Neural-network predictions for possibly hypothetical materials (not simulated directly):

Compound	Symmetry	Theory	Width of the widest forbidden frequency range between phonon bands [cm⁻¹]
monoclinic Zn2Rb2O3	#12	ML-r²SCAN	36
NiAuGa	P213	ML-r²SCAN	18
monoclinic ZrNa2Ba2S5	#12	ML-r²SCAN	1
cubic Tl3Al3Sc9RbF40	#225	ML-r²SCAN	33
monoclinic CuTlAsO4	#15	ML-r²SCAN	135
trigonal InMg	#149	ML-r²SCAN	11
tetragonal La4SrON4	#87	ML-r²SCAN	0
cubic OSn2	#225	ML-r²SCAN	44
rhombohedral Ga7P10	#155	ML-r²SCAN	33
tetragonal ZnZr	#141	ML-r²SCAN	2
hexagonal Co3GaLu3SrI2	#194	ML-r²SCAN	17
FeO2	P42/m	ML-r2SCAN+U	31
monoclinic SnSeO5	#15	ML-r²SCAN	147
orthorhombic Cs2BrClF8	#71	ML-r²SCAN	83
monoclinic Np2YK3S6	#12	ML-r2SCAN+rVV10	11
rhombohedral Ir2Sr6ON6	#148	ML-r²SCAN	188
monoclinic In2GaP3	#9	ML-r²SCAN	69
monoclinic ScPdZrO4	#15	ML-r²SCAN	2
cubic Laves phase Ni2Zr	-	ML-r²SCAN	7
tetragonal SnCo2Cu6S8	#115	ML-r²SCAN	38
6H-perovskite Ru2MgBa3O9	-	ML-r²SCAN	45
trigonal RuCaTeO6	#149	ML-r²SCAN	55
Ba2RbO4	P21/c	ML-r2SCAN+U	470
monoclinic NiMnCaBaO5	#10	ML-r2SCAN+U	1
tetragonal Ni2ZrCaSb2	#122	ML-r²SCAN	2
rhombohedral Mo2Sr3O9	#167	ML-r²SCAN	130
tetragonal MoCrZn2Sr4O12	#83	ML-r²SCAN	64
rhombohedral SbP2N4	#160	ML-r2SCAN+rVV10	109
monoclinic Sr5Rb6Br6F10	#12	ML-r2SCAN+rVV10	27
rhombohedral Mo2Ra3O9	#167	ML-r²SCAN	134
ScAsSe2S2	P-1	ML-r2SCAN+rVV10	32
monoclinic K2ClF	#7	ML-r2SCAN+rVV10	1